Lab notebook, p. 12: the Ag-Rh compound Ag0.49Rh0.51, ML-estimated CTE = 13 10⁻⁶/K